Surrogate-model predictions

1. Pnma Ru4Si3(001) on Fm-3m Ag(110): ML-predicted r2SCAN+rVV10 work of separation 2.8 J/m²
2. hexagonal Sr(10-10) grown on B2 LiTl(110): ML-predicted r2SCAN+rVV10 work of separation 1.09 J/m²
3. tetragonal TaMoN(001) grown on TiAl3-type NbGa3(001): ML-predicted r2SCAN+rVV10 work of separation 1.81 J/m²
4. P63/mmc Tb(0001) on P4/mmm Ca3BN3(110): ML-predicted r2SCAN+rVV10 (remark: this method failed a lab check: work of separation) work of separation 1.71 J/m²